Estimates, from a fitted model

# ML-estimated band gap [eV]; ML-estimated high-frequency dielectric constant; ML-estimated melting point T_m [kelvin]
tetragonal CdCu2GeO2.97S1.03 (I-42m) = 1.7, 5.4, 1222
K3SrMnN3 = 0.9, 4.69, 1043
LiCaAs = 1.8, 7.7, 1606
Gd(ZnS)3 = 2.2, 7.3, 1504
Mg2In2Se5 = 2.1, 6.2, 1270
Gd6Be2Ru6O23 = 0.77, 7.2, 1836
Mn0.08Ti0.92O2 = 3.0, 6.1, 1915
KSbHgSe3 = 1.7, 7.2, 772
tetragonal RuTaO4 (I41md) = 1.1, 7.7, 1867
Sr2GaVO6 = 2.5, 4.76, 1769
HoFe4O6 = 0.9, 5.4, 1706
SiO1.9S0.1 = 7.6, 2.32, 1414
SrPdO3 = 1.4, 7.0, 1529
Tl0.34Ga0.8Sn0.66Se2 = 1.6, 8.7, 923
Ba3AgSe3S8 = 2.0, 5.5, 977
V0.4Sb0.6Ag2I3O11 = 2.6, 4.34, 729
GaH9C3AsOCl3 = 4.4, 2.67, 350
ZrSnTe4 = 0.36, 13.9, 1197
NaHf2N3 = 2.7, 6.6, 2352
LiGaGe2O5.02S0.98 = 4.3, 3.25, 1324
Hf3Zr2Ag2O11 = 3.8, 4.51, 2019
RbTa3(SeO6)2 = 3.9, 3.87, 1368
Fe0.16Bi1.84O3 = 2.6, 5.9, 1136
YZnO3 = 3.9, 3.72, 1884
Sb4Br7 = 2.3, 6.3, 501
Li0.96N0.04SmP4O12 = 7.7, 2.61, 1173
ZnEu2O4 = 3.3, 4.31, 2008
SrTeCr2O9 = 1.9, 4.02, 1170
RhPS0.94Se0.06 = 1.4, 14.6, 1733
rhombohedral Bi2Te2.89S0.11 (R-3m) = 0.19, 33.4, 850
Ca3Se3NO8 = 4.4, 3.27, 1124
Ba4Bi3S8Cl = 1.4, 7.2, 1354